Machine-learning estimates

ML-r²SCAN predicts that Y6Cu3Ni5Ge6Rh14 (P2/m) has a formation energy of -0.67 eV per atom. ML-r2SCAN+rVV10 gives Cu2SiS3 (Imm2) a formation energy of -0.54 eV per atom.